Calculated results with some random noise added

Formula & Space group & Case & Theory & Remark & Result \\
\hline
wurtzite GaN & - & O occupying one N site paired with a single Fe atom replacing Ga at nearest-neighbour distance & approximate HSE06 & - & binding energy (positive if they attract) (Fe_Ga(0) + O_N(+1) → Fe_Ga–O_N(+1)) 0.1 eV \\
MgO & Fm-3m & B on Mg's site next to N on O's site & approximate HSE06 & - & binding energy evaluated at mid-gap 1.99 eV \\
θ-Al2O3 & - & Ga_Al-Si_Al complex & approximate HSE06 & - & equilibrium binding energy at mid-gap -0.08 eV \\
4H-SiC & - & nearest-neighbor pair of a N atom at an interstitial site and a N interstitial & approximate HSE06 & the host may rearrange around N_i–N_i(+2); N_i can rearrange into a lower defect & binding energy when E_F lies at mid-gap 2.31 eV \\
polar orthorhombic HfO2 & - & Ta_Hf-Y_Hf complex & approximate HSE06 & - & stabilization energy of the pair in Ta_Hf(+1) + Y_Hf(-1) → Ta_Hf–Y_Hf(0) 0.15 eV \\
monoclinic ZrO2 & - & Cl_O-Nb_Zr complex & approximate HSE06 & - & energy released by the reaction Cl_O(+1) + Nb_Zr(-1) → Cl_O–Nb_Zr(0) 0.89 eV \\
beta-Ga2O3 & C2/m & single Ga vacancy and Al on the Ga sublattice side by side & approximate HSE06 & Al_Ga–v_Ga can rearrange into a lower defect; v_Ga can rearrange into a lower defect & complex binding energy for total charge 0 -0.05 eV \\
α-quartz SiO2 & - & Ga on Si's site next to S on O's site & approximate HSE06 & - & defect-pair binding energy for Ga_Si(0) + S_O(+1) → Ga_Si–S_O(+1) 2.9 eV \\
c-Si & - & Al on Si's site next to interstitial Cr & approximate HSE06 & - & neutral complex dissociation energy 1.68 eV \\
crystalline InGaZnO4, with Ga and Zn ordered in rows & - & vacancy of Zn next to interstitial H & approximate HSE06 & - & energy gain upon v_Zn(-2) + H_i(+1) → v_Zn–H_i(-1) 2.07 eV \\
zinc-blende GaAs & - & C_As-V_As pair & approximate HSE06 & v_As can rearrange into a lower defect & binding energy when E_F lies at the valence band's top 0.79 eV \\
rhombohedral LaAlO3 & R-3c & vacant lanthanum site beside a Hf_Al substitution & approximate HSE06 & the host may rearrange around Hf_Al–v_La(0) & E_B (neutral) 5.55 eV \\
HfSiO4 & I41/amd & vacant O site paired with one H atom in an interstitial position at nearest-neighbour distance & approximate HSE06 & - & neutral complex dissociation energy 1.89 eV \\
tetragonal SrTiO3 & - & Sc at a Ti site beside a F atom occupying an O site & approximate HSE06 & sensitive to the host's soft mode; the perfect host can distort, which the reference lacks & complex binding energy for total charge 0 0.05 eV \\
ZrSiO4 & I41/amd & N on O's site next to N on O's site & approximate HSE06 & - & binding energy (positive if they attract) (N_O(0) + N_O(0) → N_O–N_O(0)) 1.57 eV \\
β-Si3N4 & - & B on the Si site next to substitutional B on the Si sublattice & approximate HSE06 & the host may rearrange around B_Si–B_Si(0) & charge-neutral pair binding energy 1.04 eV \\